A fitted model's guesses for real and hypothetical materials (not calculations):

compound, symmetry, case, method, remark, result
Be6H4B2N2SCl6, P-1, S_Cl, "an ML model of the study of a defect (r²SCAN+rVV10, against HSE06's band edges)", further charges may be stable, defect formation energy at mid-gap under the most favorable growth conditions 1.20 eV
"zirconia covered by crystalline Al3YC4, with 2 interfacial O atoms per nm²", -, -, ML-DFT (r2SCAN), a learned potential made the glass; this method failed a lab check, "effective gate work function φm,eff 3.55 eV"
scandium trialuminide (111)/silica(100) (rutile structure) interface, -, -, ML-r²SCAN+rVV10, this method failed a lab check, work of separation 0.32 J/m^2
C12H14O2, P-4c2, "V_C, under the most favorable growth conditions for the defect", ML-r²SCAN with HSE06 band edges, further charges may be stable, E_form (EF at midgap) 0.64 eV
CaMgAl3GaNi, R3m, -, ML-DFT (r2SCAN), -, Drude plasma energy ħΩ_p 4.64 eV
Fm-3m Ag(111) on Fdd2 Au2O3(100), -, -, ML-r²SCAN+rVV10, this method failed a lab check, work of separation 2.23 J/m^2
BaRh(VO4)2, C2/m, -, ML-hybrid DFT (HSE06), -, ε_inf 4.53
Ba0.5Pb0.5TiO3/lead metastannate interface on a (001) BaHf0.75Sn0.25O3 substrate, -, -, an ML model of a dielectric-dependent hybrid+SOC, this method failed a lab check, barrier height for holes going from Ba0.5Pb0.5TiO3 to PbSnO3 0.25 eV